# Properties predicted by machine learning for real and hypothetical materials

Calculations on GaLiK2F6 (R-3m) with ML-r2SCAN meta-GGA yield an ε∞ of 2.05. With ML-r2SCAN meta-GGA, we obtain for Pd3BaAs2 (C2/m) a modulus of elasticity in shear of 28.2 GPa. With ML-r²SCAN with HSE06's shift, we obtain for amorphous Si18Zr15.3O66.7 (remark: a learned potential made the glass; this method failed a lab check) a predicted Tauc optical gap of 5.63 eV. Calculations on the (10-14) face of ordered GeTe0.5Se0.5 (R-3m) with ML-RPBE yield a DFT (RPBE) adsorption energy for O* of 1.18 eV. Calculations on Hf2Cd3F14 (P-1) with ML-r2SCAN meta-GGA yield a mh* of 9.5 m_0. Calculations on NbHfY4Si2Ge2 (Cm) with ML-r2SCAN meta-GGA yield a predicted band gap Eg of 0.00 eV. With ML-r2SCAN meta-GGA, we obtain for CrLaOSe2 (C2/m) a bulk modulus B0 of 95 GPa. Calculations on an isolated Ba impurity in Rh (P6_3/mmc) with ML-r2SCAN meta-GGA yield a solution energy referenced to the solute's elemental chemical potential of 3.95 eV.